Properties predicted by machine learning for known or invented materials (not simulated directly):

Calculations on the (010) surface of ZrPtGe (space group Pnma) with ML-DFT (r2SCAN) yield a specific surface energy of 1.97 J/m2.